formula & space group & functional & energy at which direct absorption first reaches 1 per micrometre [eV] \\
\hline
BaP$_{8}$O$_{14}$ & Cmc2$_{1}$ & ML-r²SCAN shifted to the HSE06 gap & 5.20 \\